Provenance: each value below was estimated by a machine-learned model emulating the named method, and none was calculated or measured. Some random noise has been added.

With estimated HSE06, the neutral-state binding energy for the Sr_Si substitutional defect as a nearest neighbour of the Sc_Si substitutional defect in SiC (F-43m) is 0.2 eV.
The estimated r2SCAN data give the relaxed film-substrate work of separation for the Ru(0001)/LiAlO2(100) (γ-LiAlO2 structure) interface after the addition of B at a dose of 9.4e14 cm^-2 (remark: not checked against measurements) as 0.8 J/m².
The value we adopt for the estimated r2SCAN bulk-to-interface transfer energy (dopant energy at the best interface site minus that in the semiconductor) of a single Ti interstitial at the boundary between Si(110) and a film of BaGe6 (remark: an idealized interface) is -0.8 eV.
The short answer is that the estimated HSE06 pairing energy (isolated neutral defects minus neutral pair, positive if bound) for the C_As substitutional defect and the O interstitial on neighbouring sites in zinc-blende AlAs is 0.76 eV.
The estimated r2SCAN result for the segregation energy of an interstitial S atom at the Si(110) face beneath a layer of SrGe (remark: an idealized interface) is -4.5 eV.
The estimated HSE06 prediction for the association energy (energy released on pairing, with all species neutral) of a complex of a single Ru interstitial and the Cr_W substitutional defect at nearest-neighbour separation in bulk 2H-WS2 is 1.28 eV.
